Output of a DFT surrogate for possibly hypothetical materials (not simulated directly):

When H$_{13}$C$_8$Se$_8$NO$_4$ (#1) is calculated with ML-r2SCAN and r2SCAN+rVV10, the total (electronic + ionic) dielectric constant is 6.04.
When Ba$_3$Cr$_2$O$_8$ (#5) is calculated with ML-r2SCAN meta-GGA, the high-frequency relative permittivity is 4.31.
We ran an ML model of a dielectric-dependent hybrid + SOC on KTaO$_3$/Ba$_{0.5}$Sr$_{0.5}$Hf$_{0.75}$Ti$_{0.25}$O$_3$ grown on Sr$_{0.5}$Pb$_{0.5}$ZrO$_3$(001) (remark: this method failed a lab check) and found that its barrier height for holes going from the first layer to the second layer is 0.25 eV.
When the point defect Al$_\text{Si}$ in SiO$_2$ (#136) is calculated with ML-r2SCAN with HSE06 band edges (remark: further charges may be stable), the (0/−) CTL above the VBM is 0.98 eV.
We ran ML-HSE06 + SOC on MgS/In0.1875Al0.8125As on In0.25Al0.75As(001) (remark: this method failed a lab check) and found that its barrier height for holes going from the first layer to the second layer is -2.13 eV.
When BaBi3O4SeBr (P21/c) is calculated with ML-r2SCAN meta-GGA, the B$_0$ is 37.9 GPa.
When CdZnGa$_3$As$_3$S$_2$ (#31) is calculated with ML-r2SCAN meta-GGA, the B$_0$ is 69 GPa.
We ran ML-r2SCAN meta-GGA on the (11-20) surface of Ru7Pt (R-3m) and found that its vacuum work function is 4.63 eV.
We ran ML-r2SCAN meta-GGA on NaHg4InGa4Se6S6 (P1) and found that its high-frequency dielectric constant ε$_∞$ (r2SCAN) is 6.73.
We ran ML-r2SCAN+rVV10 on the Cu$_3$Au(111)–single-layer Sb$_2$Te$_3$ interface and found that its work per unit area to rigidly separate the interface is 1.01 J/m².
When the Al$_2$O$_3$/NiAg interface is calculated with ML-r2SCAN meta-GGA (remark: a learned potential made the glass; this method failed a lab check), the EWF is 4.14 eV.
When AlTaRe(001) (#129) is calculated with ML-r2SCAN meta-GGA, the ΔE_H* (r2SCAN) is -0.63 eV.